Machine-learning estimates, not calculations

| Compound | Method | Work of separation (WoS) [J/m²] |
|---|---|---|
| film of cubic SrMg(110) on orthorhombic MoP2(010) | surrogate r2SCAN+rVV10 | 1.98 |
| film of orthorhombic TcP3(100) on hexagonal MoTe2(0001) | surrogate r2SCAN+rVV10 | 0.48 |